At the ML-r2SCAN meta-GGA level, Pt4Cu3RuSc2 (P-4m2, No. 115) shows a reflectance at 550 nm of 59.3 %.